Estimated by a model fitted to DFT

| Compound | Symmetry | Case | Functional | Migration barrier [eV] |
|---|---|---|---|---|
| GaN | P6₃mc, no. 186 | Ruᵢ diffusion, wurtzite, +1 charge state | ML-r2SCAN | 1.22 |